# Approximate values from a learned model

Task: estimate the ML-DFT (r2SCAN) result for the Ge2TcO6 (111) surface (Pbcn).
Answer: IP 6.53 eV

Q: What does ML-r²SCAN+rVV10 give for Sr2CdI2BrF3 (P2_1)?
A: The conduction-band effective mass is 0.45 m_0.